Machine-learning estimates, not calculations

ML-predicted r2SCAN+rVV10 gives an orthorhombic Y3TaO7(010)/cubic antiperovskite K3OI(100) junction a work of separation of 1.41 J/m².

ML-predicted r2SCAN+rVV10 gives Pm-3m LaSn3(110) on P63/mmc Ru(0001) a work of separation of 2.75 J/m².